Note: every value here is a machine-learned estimate of the named method's result; none was calculated or measured. Some random noise has been added.

The entry for the first-neighbour pair formed by interstitial Fe and Cu substituting for Zn in wurtzite ZnO records the surrogate HSE06 pair binding energy (energy of the isolated neutral defects minus that of the neutral pair) as 3.2 eV.
The neutral-state binding energy that surrogate HSE06 assigns to the Ni interstitial and Be substituting for Y on neighbouring sites in Y2O3 is about 5.5 eV.
If surrogate HSE06 is used for one Na atom in place of a host Cu atom directly beside substitutional Na on the Cu site in cuprite Cu2O, the resulting pairing energy (isolated neutral defects minus neutral pair, positive if bound) is 0.6 eV.
For a single Cl interstitial directly beside Li at a site normally held by B in cubic BN, the surrogate HSE06 complex binding energy (sum of the two neutral formation energies minus that of the neutral pair) is 4.8 eV.
Surrogate HSE06 predicts the neutral-pair binding energy for the nearest-neighbour pair of the Fe_i defect and the Ti-on-La substitution in hexagonal La2O3 to be 2.2 eV.
In surrogate HSE06, the defect binding energy (pair and separate parts all uncharged, positive means bound) associated with interstitial Nb next to interstitial Cr in diamond is 4.5 eV.
Our surrogate HSE06 estimate of the defect-pair binding energy for a defect pair in bixbyite Sc2O3 with the W_Sc substitutional defect next to a vacant O site (remark: all defects neutral) is -0.3 eV.
The surrogate HSE06 data give the association energy (energy released on pairing, with all species neutral) for tetragonal SrTiO3 with the Zr interstitial sitting right next to substitutional P on the O site as 3.79 eV.
Surrogate HSE06 binding energy (neutral pair relative to its separate neutral parts, positive if bound) for a single Au atom replacing Te next to the Sc adatom in monolayer MoTe2: 1.9 eV.
At the surrogate HSE06 level, the pair dissociation energy (energy needed to split the neutral pair into isolated neutral defects) for monolayer MoSe2 containing Bi substituting for Se and one Pt atom adsorbed on the sheet as nearest neighbours is 1.45 eV.
Our surrogate HSE06 estimate of the binding energy (cost of moving the two defects far apart, all species neutral) for a pair of adjacent defects in polar orthorhombic HfO2 comprising Ag occupying one Hf site and Cu at an interstitial site is 5.2 eV.
For a complex of an interstitial O atom and Ta on the Mo sublattice at nearest-neighbour separation in bulk 2H-MoS2, the defect binding energy (pair and separate parts all uncharged, positive means bound) at the surrogate HSE06 level of theory is 0.10 eV.
